intermetallic Mg4Sn5Al in P-1, no. 2
functional: ML-r²SCAN
estimated E_gap: 0.00 eV